Machine-learning estimates, not calculations

AgMg(110)/MoB(110) (α-MoB type) was studied in ML-predicted r²SCAN+rVV10 (remark: this method has passed no lab check, and failed one on pairs that react), where its ideal work of separation equals 2.48 J/m².